Estimated by a model fitted to DFT

* AlN, B–C defect pair (B(Al)–C(Al)): ML-HSE06 hybrid DFT (remark: shallow levels aren't counted) transition level above valence band (+1/0) 3.88 eV
* ZrHfO4 (No. 7), Na–Ti defect pair (Na(Hf)–Ti(Hf)), an ordered alloy: ML-HSE06 hybrid DFT (remark: shallow levels aren't counted) transition level above valence band (+1/0) 0.73 eV
* alpha-quartz SiO2, Sc–Te defect pair (Sc(Si)–Te(O)): estimated HSE06 hybrid DFT (remark: shallow levels aren't counted) transition level above valence band (+3/+2) 1.14 eV
* monoclinic HfO2 (P21/c), Ca on Hf's site next to interstitial Fe: ML-predicted HSE06 hybrid DFT (remark: shallow levels aren't counted) transition level above valence band (-1/-2) 4.21 eV
* beta-Ga2O3, In–Ta defect pair (In(Ga)–Ta(Ga)): ML-estimated HSE06 hybrid DFT (remark: shallow levels aren't counted) transition level above valence band (+1/0) 3.82 eV
* InP, As–As defect pair (As(In)–As(In)): ML-estimated HSE06 hybrid DFT (remark: shallow levels aren't counted) transition level above valence band (+2/+1) 0.89 eV
* GaN, Se–Cr defect pair (Se(N)–Cr(i)): estimated HSE06 hybrid DFT (remark: shallow levels aren't counted) transition level above valence band (+3/+2) 1.14 eV
* monoclinic ZrO2 (No. 14), Ca–Fe defect pair (Ca(Zr)–Fe(i)): estimated HSE06 hybrid DFT (remark: shallow levels aren't counted) transition level above valence band (+1/0) 2.17 eV
* θ-Al2O3 (No. 12), F–I defect pair (F(O)–I(O)): ML-estimated HSE06 hybrid DFT (remark: shallow levels aren't counted) transition level above valence band (+2/0) 5.08 eV
* h-BN (P63/mmc), F on N's site next to Re on B's site: ML-estimated HSE06 hybrid DFT (remark: shallow levels aren't counted) transition level above valence band (+1/0) 2.63 eV
* 4H-SiC, In–Si defect pair (In(C)–Si(C)): ML-estimated HSE06 hybrid DFT (remark: shallow levels aren't counted) transition level above valence band (0/-1) 1.92 eV